formula; method; remark; εs
a-In26Sb8Te66; ML-r²SCAN; a learned potential made the glass; 28
a-Hf0.37Y0.36Al0.27O0.445N0.827; ML-r²SCAN; a learned potential made the glass; 20
amorphous W56Ca25Ti19 oxide; ML-r²SCAN; a learned potential made the glass; 12
amorphous Zn55Ti45 oxide; ML-r²SCAN; a learned potential made the glass; 21